ML estimates for known or invented materials (not first-principles results):

We ran ML-DFT-r2SCAN on cubic Bi3 Li4 O8 Sb1 in Fd-3m, cubic and found that its low-frequency dielectric constant is 67.
We ran ML-DFT-HSE06 on a-Ga0.56Mg0.44O1.28 (remark: a learned potential made the glass) and found that its predicted E_g (with band tails) is 4.20 eV.
When a neutral praseodymium vacancy in monoclinic Ga1 Ge1 Pr2 in P21/m, monoclinic (Pr-rich) is calculated with ML-DFT-r2SCAN, the defect formation energy is 3.22 eV.
We ran ML-r²SCAN+rVV10 on the orthorhombic Bi1 In9 Mg1 Mn2 Y2(210) surface in Pnma, orthorhombic and found that its γ_surf is 0.86 J/m^2.